Values estimated by a neural network (not first-principles results):

Q: What does ML-r²SCAN+rVV10 give for In2SbTe5 (P-3m1)?
A: The formation enthalpy is -0.2 eV atom⁻¹.

Q: What does ML-r²SCAN+rVV10 give for Bi2WO7 (C2)?
A: The formation enthalpy is -1.6 eV atom⁻¹.

Task: estimate the ML-r2SCAN meta-GGA result for K2LiMnMoF8 (I-4m2).
Answer: formation enthalpy -3.0 eV atom⁻¹

Q: What does ML-r2SCAN meta-GGA give for Ba2NiAgN (P4/mmm)?
A: The formation enthalpy is -0.4 eV atom⁻¹.

Task: estimate the ML-r2SCAN meta-GGA result for CaSc12Mn5Zn9Ir9 (Cmmm).
Answer: formation enthalpy -0.7 eV atom⁻¹

Task: estimate the ML-r²SCAN+U result for Sr8Ni15O20(PO6)(O2)7 (Pm).
Answer: formation enthalpy -1.5 eV atom⁻¹

Q: What does ML-r²SCAN+rVV10 give for Ag3Y2NpSe6 (C2/m)?
A: The formation enthalpy is -1.3 eV atom⁻¹.

Q: What does ML-r2SCAN meta-GGA give for Ba3Ca4Y2Ga6 (Cmcm)?
A: The formation enthalpy is -0.4 eV atom⁻¹.

Task: estimate the ML-DFT (PBEsol) result for Ba4N12Te (R-3).
Answer: formation enthalpy -0.5 eV atom⁻¹

Task: estimate the ML-r²SCAN+U result for Na6CrO5Br (I-4m2).
Answer: formation enthalpy -1.8 eV atom⁻¹

Q: What does ML-r²SCANh give for Ba6B2WCl2O11 (C2)?
A: The formation enthalpy is -3.0 eV atom⁻¹.

Q: What does ML-r2SCAN meta-GGA give for YIn3TeS5 (Pmm2)?
A: The formation enthalpy is -1.1 eV atom⁻¹.

Task: estimate the ML-r²SCAN+rVV10 result for ZnZrAs2Se6 (P-31m).
Answer: formation enthalpy -0.6 eV atom⁻¹

Q: What does ML-r²SCAN+rVV10 give for NbKrF7 (P21/c)?
A: The formation enthalpy is -2.3 eV atom⁻¹.

Task: estimate the ML-r2SCAN meta-GGA result for Cu3NiP4 (Pm).
Answer: formation enthalpy -0.2 eV atom⁻¹

Task: estimate the ML-r2SCAN meta-GGA result for Zr8Cu5Sb2S20 (I-4).
Answer: formation enthalpy -1.3 eV atom⁻¹

Q: What does ML-r2SCAN meta-GGA give for CrPd5Te (P4/mmm)?
A: The formation enthalpy is -0.2 eV atom⁻¹.

Task: estimate the ML-r2SCAN meta-GGA result for Na2Zn(OH)4 (P21/c).
Answer: formation enthalpy -1.4 eV atom⁻¹

Task: estimate the ML-r2SCAN meta-GGA result for ScTiNb4AlMo5 (Im-3m).
Answer: formation enthalpy -0.1 eV atom⁻¹

Task: estimate the ML-r2SCAN meta-GGA result for Fe3Pd4Lu (Cmm2).
Answer: formation enthalpy -0.3 eV atom⁻¹

Q: What does ML-r2SCAN meta-GGA give for Na2PtRh2S6 (C2/c)?
A: The formation enthalpy is -0.8 eV atom⁻¹.

Task: estimate the ML-r²SCAN+rVV10 result for AgBiZrO4 (Pnma).
Answer: formation enthalpy -2.1 eV atom⁻¹

Q: What does ML-r2SCAN meta-GGA give for Cu2Mg2O3 (Pmn21)?
A: The formation enthalpy is -1.8 eV atom⁻¹.

Task: estimate the ML-r2SCAN meta-GGA result for YV6Zn6 (Immm).
Answer: formation enthalpy -0.1 eV atom⁻¹